{"formula": "Y4MgCu3", "sg": "Pmmm", "case": "(011)-oriented surface", "xc": "ML-DFT-r2SCAN", "work function [eV]": 3.1}